- BaCaTaInGe4 (#69): ML-r²SCAN σ_abs/V for a small spherical nanoparticle in water at λ = 700–1350 nm 4.95 μm²/μm³
- MnFeMo2Rh2W2 (#123): ML-r²SCAN σ_abs/V for a small spherical nanoparticle in water at λ = 700–1350 nm 3.18 μm²/μm³
- La4Mg5P4Pd5 (#123): ML-r²SCAN σ_abs/V for a small spherical nanoparticle in water at λ = 700–1350 nm 6.52 μm²/μm³
- La4As2InS (P2/m): ML-r²SCAN+rVV10 σ_abs/V for a small spherical nanoparticle in water at λ = 700–1350 nm 10.6 μm²/μm³
- MgRu4Al (C2/m): ML-r²SCAN σ_abs/V for a small spherical nanoparticle in water at λ = 700–1350 nm 2.96 μm²/μm³
- MgPd2Ga (Pnma): ML-r²SCAN σ_abs/V for a small spherical nanoparticle in water at λ = 700–1350 nm 4.17 μm²/μm³
- Ta6NbRu2 (#12): ML-r²SCAN σ_abs/V for a small spherical nanoparticle in water at λ = 700–1350 nm 3.55 μm²/μm³
- EuNiIn3 (Cmcm): ML-r²SCAN σ_abs/V for a small spherical nanoparticle in water at λ = 700–1350 nm 5.82 μm²/μm³
- La4Sc2Zn4Ag3 (#12): ML-r²SCAN σ_abs/V for a small spherical nanoparticle in water at λ = 700–1350 nm 4.92 μm²/μm³
- Ba2CoCuN (P4/mmm): ML-r²SCAN σ_abs/V for a small spherical nanoparticle in water at λ = 700–1350 nm 9.5 μm²/μm³
- Ge2RuPdSi2 (P4mm): ML-r²SCAN σ_abs/V for a small spherical nanoparticle in water at λ = 700–1350 nm 5.54 μm²/μm³
- BaCaIn12CuB (Imm2): ML-r²SCAN σ_abs/V for a small spherical nanoparticle in water at λ = 700–1350 nm 2.61 μm²/μm³
- Sr3Cu2Ge12Pd4 (#12): ML-r²SCAN σ_abs/V for a small spherical nanoparticle in water at λ = 700–1350 nm 4.24 μm²/μm³
- RhAl4Ge (#141): ML-r²SCAN σ_abs/V for a small spherical nanoparticle in water at λ = 700–1350 nm 7.44 μm²/μm³
- Ca3La2Ag4Au (#194): ML-r²SCAN σ_abs/V for a small spherical nanoparticle in water at λ = 700–1350 nm 5.47 μm²/μm³
- Nb5Ge3W2N (#166): ML-r²SCAN σ_abs/V for a small spherical nanoparticle in water at λ = 700–1350 nm 4.14 μm²/μm³
- CaHfGe6 (#38): ML-r²SCAN σ_abs/V for a small spherical nanoparticle in water at λ = 700–1350 nm 3.27 μm²/μm³
- SrAl2Bi (P4/mmm): ML-r²SCAN σ_abs/V for a small spherical nanoparticle in water at λ = 700–1350 nm 4.08 μm²/μm³
- CaNi2Sb2 (#12): ML-r²SCAN σ_abs/V for a small spherical nanoparticle in water at λ = 700–1350 nm 8.6 μm²/μm³
- CaLa3Lu3 (#65): ML-r²SCAN σ_abs/V for a small spherical nanoparticle in water at λ = 700–1350 nm 4.79 μm²/μm³
- HfNbAl2 (#62): ML-r²SCAN σ_abs/V for a small spherical nanoparticle in water at λ = 700–1350 nm 4.80 μm²/μm³
- La2Zn4Cu4RuRh (P-31m): ML-r²SCAN σ_abs/V for a small spherical nanoparticle in water at λ = 700–1350 nm 4.34 μm²/μm³
- LaPt4Ge2 (#136): ML-r²SCAN σ_abs/V for a small spherical nanoparticle in water at λ = 700–1350 nm 5.15 μm²/μm³
- PdZrIn2 (#10): ML-r²SCAN σ_abs/V for a small spherical nanoparticle in water at λ = 700–1350 nm 4.76 μm²/μm³
- Ir3CuAl (#63): ML-r²SCAN σ_abs/V for a small spherical nanoparticle in water at λ = 700–1350 nm 3.26 μm²/μm³
- MgV2Mo5PdAu (#58): ML-r²SCAN σ_abs/V for a small spherical nanoparticle in water at λ = 700–1350 nm 3.14 μm²/μm³
- Mn3Ni4Ag8Ir9 (I4/mmm): ML-r²SCAN σ_abs/V for a small spherical nanoparticle in water at λ = 700–1350 nm 3.03 μm²/μm³
- Li4Pd3Ga (#160): ML-r²SCAN σ_abs/V for a small spherical nanoparticle in water at λ = 700–1350 nm 4.67 μm²/μm³
- Ca3Zn2Cu4 (C2/m): ML-r²SCAN σ_abs/V for a small spherical nanoparticle in water at λ = 700–1350 nm 4.53 μm²/μm³
- ZrZnIn6 (P4/mmm): ML-r²SCAN σ_abs/V for a small spherical nanoparticle in water at λ = 700–1350 nm 2.46 μm²/μm³
- Ga3Sn2Ir2Au5 (#187): ML-r²SCAN σ_abs/V for a small spherical nanoparticle in water at λ = 700–1350 nm 4.51 μm²/μm³
- In10Ga3Ge3 (Fmm2): ML-r²SCAN σ_abs/V for a small spherical nanoparticle in water at λ = 700–1350 nm 1.45 μm²/μm³